Compound; Space group; Functional; Static dielectric constant κ
CdGa2O4; R3m; ML-PBE0; 13.8
Mn2Zn3CuTe4; P-3m1; ML-r2SCAN and r2SCAN+rVV10; 15.4
CdZnS₂; Pmc2₁; ML-r2SCAN; 8.8
CaMn2Sb3Te9As5; P-1; ML-r2SCAN and r2SCAN+rVV10; 41.2
Li₄Ca₂Si₂S₃; R3̄m; ML-r2SCAN and r2SCAN+rVV10; 11.8
NiHfF₆; Fm3̄m; ML-r2SCAN+U and HSE06; 5.01
GaTaO4; P32; ML-r2SCAN; 10.0
Na₂Zn₂Zr₂O₇; Ama2; ML-r2SCAN; 17.8